Rough figures, taken from calculations and perturbed at random

crystal & system & functional & (-1/-2) defect level above the top of the valence band [eV] \\
\hline
monoclinic HfO$_2$ & pair made of an O monovacancy and Hf-site In & approximate HSE & 5.52 \\